C6H8HgBr2N4 in C2/c was studied in ML-r2SCAN+rVV10, where its formation energy per atom equals -0.10 eV atom⁻¹.

Ag2ZnSe2 in Ibam was studied in ML-hybrid DFT (HSE06), where its predicted E_gap equals 0.96 eV.

Within ML-r2SCAN+rVV10 with HSE06 band edges, a Se atom occupying a Ba lattice site in N15H13Ba in Cc (remark: further charges may be stable) is found to have a (-/0) CTL above the VBM of 3.79 eV.

Within ML-DFT (r2SCAN), titanium monoselenide on top of silicon(110) is found to have an interfacial energy of 1.15 J/m².

monoclinic niobium pentoxide (001)/orthorhombic ruthenium diarsenide (001) was studied in ML-r2SCAN+rVV10 (remark: this method failed a lab check), where its ideal work of separation equals 1.01 J/m².

Within ML-hybrid DFT (HSE06), PbTe5O11 in C2/c is found to have a predicted E_gap of 4.23 eV.

Within ML-r2SCAN with HSE06 band edges, a La atom occupying a Fe lattice site in Na2Li2Cd3Fe3N6 in Cm (remark: further charges may be stable) is found to have a (0/+) CTL above the VBM of 0.65 eV.

amorphous Sn–Si–Se (7 at.% Sn, 25 at.% Si and 68 at.% Se) was studied in ML-r2SCAN+rVV10 (remark: a learned potential made the glass), where its tensile modulus equals 13.5 GPa.

Within ML-DFT (r2SCAN), MgB2O(OH)6 in R-3 (temperature: 300) is found to have a directionally averaged lattice thermal conductivity κl at 300 K for a monoisotopic composition (Peierls–Boltzmann equation, r2SCAN) of 5.9 W/(m K).

the AlxGa1−xN (x = 0.8125)/In0.0625Al0.8125Ga0.125N heterojunction on a (0001) GaN substrate was studied in ML-HSE06 with spin–orbit coupling (remark: this method failed a lab check), where its CBO (In0.0625Al0.8125Ga0.125N relative to Al0.8125Ga0.1875N) equals -0.24 eV.

cubic LaPd3(100)/orthorhombic calcium titanate (100) was studied in ML-r2SCAN+rVV10 (remark: this method failed a lab check), where its ideal work of separation equals 1.65 J/m².

TiS on Si(111) was studied in ML-DFT (r2SCAN), where its interfacial energy equals 1.11 J/m².

Within ML-r2SCAN+rVV10, Ta(110) on SnO2(100) (rutile structure) (remark: this method failed a lab check) is found to have an ideal work of separation of 4.48 J/m².

the Ca-terminated calcium titanate (010) (orthorhombic perovskite structure)–AgMg(110) interface was studied in ML-r2SCAN+rVV10 (remark: this method failed a lab check), where its ideal work of separation equals 0.92 J/m².

cubic LaNi2(100)/cubic copper(110), fit 4 was studied in ML-r2SCAN+rVV10 (remark: this method failed a lab check), where its ideal work of separation equals 2.94 J/m².

Within ML-r2SCAN+rVV10, amorphous Si–Te–S (31 at.% Si, 43 at.% Te and 26 at.% S) (remark: a learned potential made the glass) is found to have an energy of formation of -0.22 eV atom⁻¹.

hexagonal pentatitanium trisilicide (10-10)/rhombohedral tellurium trioxide (10-11) was studied in ML-r2SCAN+rVV10 (remark: this method failed a lab check), where its ideal work of separation equals 6.71 J/m².

Within ML-DFT (r2SCAN), amorphous AlSiKOx (Al:Si:K = 57:32:11) (remark: a learned potential made the glass) is found to have a low-frequency dielectric constant of 6.37.

amorphous Ge20S53Se27 was studied in ML-r2SCAN+rVV10 (remark: a learned potential made the glass), where its volumetric mass density equals 3.02 g cm⁻³.

Within ML-hybrid DFT (HSE06), the (011) face of Mn3Fe4V6O24 in P-1 (from the bulk band edges) is found to have an ionization energy of 7.54 eV.

Within ML-r2SCAN+rVV10 with HSE06 band edges, the barium fluoride (111) (fluorite structure)–osmium(0001) interface is found to have an n-type SBH of 3.66 eV.

amorphous Ge40Sb39Te21 was studied in ML-r2SCAN+rVV10 (remark: a learned potential made the glass), where its volumetric mass density equals 5.76 g cm⁻³.

Fr20BiAs3S16F8 in Amm2 was studied in ML-DFT (r2SCAN), where its optical dielectric constant calculated with r2SCAN equals 3.17.

The (001) face of nickel niobate in P1 (from the bulk band edges) was studied in ML-r2SCAN+U, where its ionization energy equals 7.60 eV.